Surrogate-model predictions

Diffusing Pd interstitials in charge state +2 in HfO2 (polar orthorhombic) was studied in ML-predicted r2SCAN, where its energy barrier for diffusion (excluding formation) equals 2.17 eV.

Zn_Si with a neighbouring V_Si with charge +2 in 3C-SiC was studied in ML-predicted HSE06, where its hopping barrier for long-range diffusion equals 5.26 eV.

Within estimated HSE06, the nearest-neighbour pair of a vacancy on the Al sublattice and Ag at a site normally held by Al in wurtzite AlN is found to have a reaction energy gain for Ag_Al(-1) + v_Al(-1) → Ag_Al–v_Al(-2) of 0.37 eV.

The Ba_Ga-Ge_Ga complex in beta-Ga2O3 was studied in ML-predicted HSE06 (remark: shallow levels aren't counted), where its +1/0 thermodynamic level (from VBM) equals 0.97 eV.

A complex of La substituting for Zr and Re in place of one Zr atom in monoclinic ZrO2 (P21/c) was studied in ML-estimated HSE06, where its binding energy (positive if they attract) (La_Zr(-1) + Re_Zr(0) → La_Zr–Re_Zr(-1)) equals 0.21 eV.

A complex of an O_Si substitution and interstitial Ni in diamond cubic Si was studied in ML-estimated HSE06, where its fixed-charge binding energy for O_Si(-1) + Ni_i(0) → O_Si–Ni_i(-1) equals 0.99 eV.

Ba on Zr's site next to Zn on Hf's site in HfZrO4 (Pc) (an ordered alloy) was studied in ML-HSE06 (remark: shallow levels aren't counted), where its energy of the +1/0 transition below the conduction band bottom equals 4.89 eV.

The first-neighbour pair formed by substitutional N on the O site and substitutional Ta on the Al site in α-Al2O3 was studied in estimated HSE06, where its defect-pair binding energy for N_O(-1) + Ta_Al(-1) → N_O–Ta_Al(-2) equals -0.11 eV.

Within ML-predicted HSE06, a complex of one H atom in an interstitial position and Ag occupying one C site at nearest-neighbour separation in C (Fd-3m) (remark: shallow levels aren't counted) is found to have a transition level for -1/-2 relative to the VBM of 3.39 eV.

Sn substituting for Si beside substitutional C on the N sublattice in beta-Si3N4 was studied in ML-HSE06 (remark: shallow levels aren't counted), where its E_C − ε(-1/-3) equals 0.88 eV.

A Sn-for-Si substitution complexed with a vanadium interstitial defect in sinoite (Si2N2O) was studied in surrogate DFT-HSE06 (remark: shallow levels aren't counted), where its transition level ε(3+/2+) measured from the VBM equals 0.48 eV.

The nearest-neighbour pair of Ca substituting for Si and interstitial Cu in α-quartz SiO2 (P3221) was studied in ML-HSE06, where its neutral-state association energy equals 6.89 eV.

Within ML-predicted HSE06, Ca on In's site next to interstitial Be in bixbyite In2O3 is found to have a fixed-charge binding energy for Ca_In(-1) + Be_i(+2) → Ca_In–Be_i(+1) of 1.25 eV.

Within estimated HSE06, Se on the O sublattice paired with the B_Mg substitutional defect at nearest-neighbour distance in rock-salt MgO is found to have a binding energy (positive if they attract) (between neutral defects) of 1.51 eV.

Within estimated HSE06, Cl_i^+1 in hexagonal La2O3 is found to have a hopping barrier for long-range diffusion of 1.3 eV.

P at a site normally held by Zn with substitutional Sb on the Zn site as its nearest neighbour in wurtzite ZnO was studied in ML-estimated HSE06, where its association energy for P_Zn(+1) + Sb_Zn(+1) → P_Zn–Sb_Zn(+2) equals 0.03 eV.

The Lu_Si-Ni_Zr complex in ZrSiO4 (I41/amd) was studied in surrogate HSE06, where its binding energy (positive if they attract) (Lu_Si(-1) + Ni_Zr(-2) → Lu_Si–Ni_Zr(-3)) equals -0.17 eV.

Within ML-estimated r2SCAN, Re atom at an interstitial site with charge 0 in CdTe (zinc-blende) is found to have a migration barrier of 0.86 eV.

Interstitial I atoms with charge +3 in SiGe (ordered zinc-blende) was studied in ML-estimated r2SCAN, where its diffusion barrier equals 2.09 eV.

C at an interstitial site immediately neighbouring C substituting for O in α-quartz GeO2 (P3121) was studied in ML-predicted HSE06 (remark: shallow levels aren't counted), where its -1/-2 level, VBM-referenced equals 5.46 eV.

Within ML-r2SCAN, W interstitial in charge state 0 in InGaAs2 (ordered zinc-blende) is found to have a kinetic barrier to long-range diffusion of 0.78 eV.

Within estimated HSE06, Na substituting for Ga paired with Cd on the Ga sublattice at nearest-neighbour distance in wurtzite GaN (P63mc) (remark: shallow levels aren't counted) is found to have a distance of the 0/-1 level below the conduction band of 2.44 eV.

A complex of Br replacing an O atom and substitutional Hf on the Be sublattice in α-BeO was studied in estimated HSE06, where its binding energy (positive if they attract) (Br_O(-1) + Hf_Be(0) → Br_O–Hf_Be(-1)) equals 2.26 eV.

Within estimated HSE06, Cu on the Sr sublattice with interstitial Mn as its nearest neighbour in tetragonal SrTiO3 (remark: shallow levels aren't counted) is found to have a transition level below conduction band (+2/+1) of 1.77 eV.